Values estimated by a neural network for real and hypothetical materials (not first-principles results).

HfO₂(001) (P4₂/nmc) contacted by PtCoO₂(01-12) (R-3m) by ML-r2SCAN+rVV10 with HSE06 band edges (remark: this method failed a lab check) -> electron injection barrier 2.67 eV
KSmS₂(10-14) (R-3m) contacted by TaN(100) (Fm-3m) by ML-r2SCAN+rVV10 with HSE06 band edges (remark: this method failed a lab check; 4f levels left out) -> electron injection barrier 0.42 eV
P6/mmm NbB2(10-11) on R-3m NaTlO2(10-11) by ML-r2SCAN+rVV10 with HSE06 band edges (remark: this method failed a lab check) -> electron injection barrier -0.42 eV
P42/mnm RuO2(110) on F-43m InSb(100) by ML-r2SCAN+rVV10 with HSE06 band edges (remark: this method failed a lab check) -> electron injection barrier 0.08 eV
P-421c Pd4Se(001) on Imma Zn2SnO4(001) [spinel (100)] by ML-r2SCAN+rVV10 with HSE06 band edges (remark: this method failed a lab check) -> electron injection barrier 0.58 eV
P63/mmc Ti(10-10) on Pnma SrSnO3(001) by ML-r2SCAN+rVV10 with HSE06 band edges (remark: this method failed a lab check) -> electron injection barrier -0.31 eV
La₂SiO₅(010) (P2₁/c) contacted by Zr₅Ge₃(0001) (P6₃/mcm), lattice match 2 by ML-r2SCAN+rVV10 with HSE06 band edges (remark: this method failed a lab check) -> electron injection barrier 1.53 eV
ScAlO₃(001) (Pnma) contacted by IrO₂(110) (P4₂/mnm) by ML-r2SCAN+rVV10 with HSE06 band edges (remark: this method failed a lab check) -> electron injection barrier 3.95 eV
NaMgAs(001) (P4/nmm) contacted by Pb(111) (Fm-3m) by ML-r2SCAN+rVV10 with HSE06 band edges (remark: this method failed a lab check) -> electron injection barrier 0.83 eV
P4/nmm ZrSiS(001) on F-43m CdS(110) by ML-r2SCAN+rVV10 with HSE06 band edges (remark: this method failed a lab check) -> electron injection barrier 0.34 eV
CaGa₄O₇(100) (C2/c) contacted by SrTl(111) (Pm-3m) by ML-r2SCAN+rVV10 with HSE06 band edges (remark: this method failed a lab check) -> electron injection barrier 0.44 eV
Bi₁₂GeO₂₀(100) (I23) contacted by NiSi(001) (Pnma) by ML-r2SCAN+rVV10 with HSE06 band edges (remark: this method failed a lab check) -> electron injection barrier 0.65 eV
Cu₂SiS₃(010) (Cc) contacted by Ta₂C(0001) (P-3m1) by ML-r2SCAN+rVV10 with HSE06 band edges (remark: this method failed a lab check) -> electron injection barrier 1.20 eV
I4/mmm WSi2(001) on Fm-3m Rb2PtCl6(111), fit 2 by ML-r2SCAN+rVV10 with HSE06 band edges (remark: this method failed a lab check) -> electron injection barrier 0.70 eV
MgF₂(101) (P4₂/mnm) contacted by Sr(10-10) (P6₃/mmc) by ML-r2SCAN+rVV10 with HSE06 band edges (remark: this method failed a lab check) -> electron injection barrier 1.53 eV
KErS₂(0001) (R-3m) contacted by ZrRu(111) (Pm-3m) by ML-r2SCAN+rVV10 with HSE06 band edges (remark: this method failed a lab check; 4f levels left out) -> electron injection barrier 2.87 eV
AgInSe₂(101) (I-42d) contacted by RuAl(100) (Pm-3m) by ML-r2SCAN+rVV10 with HSE06 band edges (remark: this method failed a lab check) -> electron injection barrier -0.05 eV
AlN(10-10) (P6₃mc) contacted by YB₁₂(100) (Fm-3m) by ML-r2SCAN+rVV10 with HSE06 band edges (remark: this method failed a lab check) -> electron injection barrier 2.61 eV
InAs(100) (F-43m) contacted by MoP(10-10) (P-6m2) by ML-r2SCAN+rVV10 with HSE06 band edges (remark: this method failed a lab check) -> electron injection barrier -0.13 eV
AlSb(100) (F-43m) contacted by Mo(100) (Im-3m), lattice match 4 by ML-r2SCAN+rVV10 with HSE06 band edges (remark: this method failed a lab check) -> electron injection barrier 1.06 eV
CaSe(100) (Fm-3m) contacted by YSi₂(10-11) (P6/mmm) by ML-r2SCAN+rVV10 with HSE06 band edges (remark: this method failed a lab check) -> electron injection barrier 1.14 eV
Ag₂ZnSiS₄(010) (Pc) contacted by TiTe₂(0001) (P-3m1) by ML-r2SCAN+rVV10 with HSE06 band edges (remark: this method failed a lab check) -> electron injection barrier 1.60 eV
GaSe(0001) (P6₃/mmc) contacted by VTc(100) (Pm-3m) by ML-r2SCAN+rVV10 with HSE06 band edges (remark: this method failed a lab check) -> electron injection barrier 1.04 eV
Lu₂Si₂O₇(110) (C2/m) contacted by ScSe(100) (Fm-3m) by ML-r2SCAN+rVV10 with HSE06 band edges (remark: this method failed a lab check) -> electron injection barrier 1.28 eV
VS₄(11-1) (C2/c) contacted by WC(10-10) (P-6m2) by ML-r2SCAN+rVV10 with HSE06 band edges (remark: this method failed a lab check) -> electron injection barrier 1.20 eV
InP(110) (F-43m) contacted by ZrRh₃(100) (Pm-3m) by ML-r2SCAN+rVV10 with HSE06 band edges (remark: this method failed a lab check) -> electron injection barrier 0.40 eV
La₂Hf₂O₇(110) (Fd-3m) contacted by Ti₃B₄(001) (Immm) by ML-r2SCAN+rVV10 with HSE06 band edges (remark: this method failed a lab check) -> electron injection barrier 1.53 eV
CdTe(110) (F-43m) contacted by Pt₂Te₃(0001) (R-3m) by ML-r2SCAN+rVV10 with HSE06 band edges (remark: this method failed a lab check) -> electron injection barrier 0.46 eV
RbSmSe₂(10-14) (R-3m) contacted by Nb₂AlC(0001) (P6₃/mmc) by ML-r2SCAN+rVV10 with HSE06 band edges (remark: this method failed a lab check; 4f levels left out) -> electron injection barrier 0.24 eV
Pnnm NiSb2(101) on P-4m2 InGaAs2(001) [zincblende (100)] by ML-r2SCAN+rVV10 with HSE06 band edges (remark: this method failed a lab check) -> electron injection barrier 0.25 eV
Ca₂Si(001) (Pnma) contacted by NbGa₃(101) (I4/mmm) by ML-r2SCAN+rVV10 with HSE06 band edges (remark: this method failed a lab check) -> electron injection barrier 0.45 eV
Sr₂TiO₄(001) (I4/mmm) contacted by TaN(10-10) (P-6m2) by ML-r2SCAN+rVV10 with HSE06 band edges (remark: this method failed a lab check) -> electron injection barrier 2.55 eV